crystal	space group	system	theory	remark	result
Zr₃Cu₄Si₂/germanium(111) Schottky junction	-	-	ML-r2SCAN with HSE06 band edges	this method failed a lab check	barrier height Φ_Bn 0.46 eV
Na2PbBi2O6	C2/m	(131) surface	ML-r2SCAN	-	surface energy γ 0.41 J/m2
Pt₂V₄C₃	P3̄m1, No. 164	-	ML-r2SCAN	-	estimated bandgap 0.00 eV
amorphous As48Al45Ta7 oxide	-	-	ML-r2SCAN	a learned potential made the glass	estimated band gap including tail states 3.62 eV
amorphous Ta–Co–P (68 at.% Ta, 20 at.% Co and 12 at.% P)	-	-	ML-r2SCAN	a learned potential made the glass; the modulus is about 15% above a fully relaxed glass's	Young's modulus (Y) 172 GPa
MoO₃	Pc, No. 7	temperature: 300	ML-r2SCAN	-	Tr(κ_L)/3 of the isotopically pure material at room temperature (BTE, r2SCAN functional) 4.4 W m⁻¹ K⁻¹
Ca3Zn5F16	P3m1	-	ML-r2SCAN+rVV10	-	E_form -3.20 eV atom⁻¹
ScCu/AlGaN₂(0001̄) Schottky junction	-	-	ML-r2SCAN with HSE06 band edges	this method failed a lab check	barrier height Φ_Bn 1.20 eV
Tc₂WC₂	P6₃/mmc, No. 194	-	ML-HSE06	-	estimated bandgap 0.00 eV
Si2BAs	R3m	carriers: holes	ML-HSE06 with spin-orbit coupling where it matters, averaged at 300 K, over all directions	-	⟨m_h*⟩ (HSE06) 0.301 mₑ
amorphous B₀.₆₁Ta₀.₃₉Ox	-	-	ML-r2SCAN+rVV10	a learned potential made the glass	Young's modulus (Y) 61 GPa
Al₂Cu₂Y	P4/nmm, No. 129	(100) surface	ML-r2SCAN	-	surface energy γ 1.58 J/m2
GaZnZr	Pnma, No. 62	-	ML-r2SCAN	-	E_form -0.57 eV atom⁻¹
amorphous In₀.₃₉Zn₀.₃₂Ge₀.₂₉Ox	-	-	ML-r2SCAN+rVV10	a learned potential made the glass	Young's modulus (Y) 92 GPa
gallium antimonide/In₀.₇₅Ga₀.₂₅As₀.₇₅Sb₀.₂₅ interface, coherently strained to (110)-oriented GaP₀.₂₅Sb₀.₇₅	-	-	ML-HSE06 + spin-orbit coupling	this method failed a lab check	valence band step from In₀.₇₅Ga₀.₂₅As₀.₇₅Sb₀.₂₅ to GaSb 0.41 eV
Ru₁₂Eu₂P₇	P6̄, No. 174	-	ML-r2SCAN	-	plasma frequency 1.70 eV